These calculated values have been blurred a little, so none is exact

{"compound": "YF3", "system": "Ni_int, q = +2, orthorhombic, unpaired electrons: 2", "method": "approximate r2SCAN", "kinetic barrier to long-range diffusion (along [0 1 0]) [eV]": 1.85}
{"compound": "BeO", "space_group": "P63mc", "system": "interstitial Cl, q = +1, wurtzite", "method": "approximate HSE06", "migration barrier (within the (0 0 1) plane) [eV]": 2.22}
{"compound": "bulk 2H-MoS2", "system": "interstitial Ta atoms [0], unpaired electrons: 5", "method": "approximate r2SCAN", "remark": "In r2SCAN a form with the displaced host atom further from the guest, or the host further rearranged, lies up to 0.6 eV below the lowest compact form; If the spin changes on the way, to 1 unpaired electrons, the barrier in r2SCAN could be as low as 1.76 eV; If the spin changes on the way, to 3 unpaired electrons, the barrier in r2SCAN could be as low as 1.78 eV", "diffusion barrier (within the (0 0 1) plane) [eV]": 2.55}
{"compound": "zircon, ZrSiO4", "system": "interstitially diffusing W in the +2 charge state, unpaired electrons: 2", "method": "approximate HSE06", "remark": "If the spin changes on the way, to 0 unpaired electrons, the barrier in r2SCAN could be as low as 0.99 eV; If the spin changes on the way, to 0 unpaired electrons, the barrier in HSE06 could be as low as 1.05 eV", "migration barrier (along [0 0 1]) [eV]": 1.16}